Machine-learning estimates, not calculations

cubic LaMg3 (100) covered by orthorhombic Ni2Si (001) by ML-predicted r2SCAN+rVV10 => ideal work of separation 3.03 J/m²
P6/mmm TiB2(10-11) on P-3m1 Ni2In3(0001) by ML-predicted r2SCAN+rVV10 => ideal work of separation 1.94 J/m²
P63/mmc Os(10-10) on P42/mnm SnO2(110) by ML-predicted r2SCAN+rVV10 (remark: this method failed a lab check: work of separation) => ideal work of separation 1.84 J/m²
tetragonal Zr2Ni (110) covered by cubic Na (110) by ML-predicted r2SCAN+rVV10 => ideal work of separation 1.22 J/m²
cubic Ac (110) covered by hexagonal MoN (11-20) by ML-predicted r2SCAN+rVV10 => ideal work of separation 2.35 J/m²
cubic Cr (110) covered by tetragonal SrGa4 (112) by ML-predicted r2SCAN+rVV10 => ideal work of separation 2.5 J/m²
Pm-3m TiRu(100) on Fm-3m Ca(100) by ML-predicted r2SCAN+rVV10 => ideal work of separation 2.46 J/m²
orthorhombic SrRuO3 (010) covered by hexagonal Zr5Al3C (10-10) by ML-predicted r2SCAN+rVV10 => ideal work of separation 4.34 J/m²
cubic LaMg2 (100) covered by cubic LuMg (110) by ML-predicted r2SCAN+rVV10 => ideal work of separation 1.87 J/m²
Pm-3m HoTl(111) on I4/mmm TiGa3(001) by ML-predicted r2SCAN+rVV10 => ideal work of separation 2.24 J/m²
tetragonal AgGaS2 (101) covered by cubic Co2FeAl (110) by ML-predicted r2SCAN+rVV10 (remark: this method failed a lab check: work of separation) => ideal work of separation 1.84 J/m²
In (101)/C (110) (diamond type) by ML-predicted r2SCAN+rVV10 (remark: this method failed its lab check) => ideal work of separation 2.24 J/m²
Fm-3m BaSe(100) on Fm-3m LuN(100) by ML-predicted r2SCAN+rVV10 => ideal work of separation 0.54 J/m²
cubic MgSc2S4 (100) covered by cubic VTc (100) by ML-predicted r2SCAN+rVV10 (remark: this method failed a lab check: work of separation) => ideal work of separation 1.91 J/m²
Sc (0001)/calcium hexaboride-structured YB6 (111) by ML-predicted r2SCAN+rVV10 (remark: this method has passed no lab check, and failed one on pairs that react) => ideal work of separation 3.08 J/m²
cubic Fe (100) covered by hexagonal Zr5Si3 (10-10) by ML-predicted r2SCAN+rVV10 => ideal work of separation 3.64 J/m²